To the reader: each result here is what a machine-learned model estimates the named functional would give, not a calculation or measurement. Some random noise has been added.

For a film of Bi(0001) on ruthenium diboride-type OsB2(110) with P impurities at 6.0e14 cm⁻² at the interface (remark: this method has passed no lab check, and failed one on pairs that react), the work of separation (relaxed, with the impurity staying on whichever surface gives the lower energy) expected from ML-predicted r2SCAN+rVV10 is 0.4 J/m2.
ML-predicted HSE06 pair dissociation energy (energy needed to split the neutral pair into isolated neutral defects) for one Zn atom in an interstitial position and substitutional Pt on the Ge site in adjacent positions in the SiGe (F-43m) lattice: 1.58 eV.
Within ML-predicted HSE06, the capture energy (drop in energy on adding one neutral interstitial to the neutral cluster) for Cr at an interstitial site trapped by a monovacancy with two Se substituted in its first shell in Ge (Fd-3m) comes to 2.11 eV.
Checked the ML-predicted r2SCAN relaxed work of separation (impurity left on the energetically preferred surface) for a layer of Al3Sc(111) on a substrate of SiO2(001) (α-cristobalite structure) with 0.95 ML of F sandwiched between them (remark: not checked against measurements) and got about 1.46 J/m².
